Estimates from a network trained on simulations (not calculations).

At the ML-r2SCAN+rVV10 level, Ra2S8Zr3 (space group C2/m) (evaluated at temperature T = 300 K) shows a kL (no isotope scattering) of 2.1 W/m-K. At the ML-r2SCAN meta-GGA level, NaO7P2Y (space group P21) shows a static dielectric constant of 7. According to an ML model of the study of adsorption in HSE06+D4 (starting from r2SCAN+rVV10's structures), the C3Fe3Ge4Mn9(201) surface (space group P-4m2) has a S* adsorption energy ΔE_ads (hybrid DFT, HSE06+D4) of -2.0 eV. At the ML-r2SCAN meta-GGA level, a solid solution of cadmium in aluminum at a temperature of 800 K shows a ΔG_seg at grain boundaries of -0.4 eV.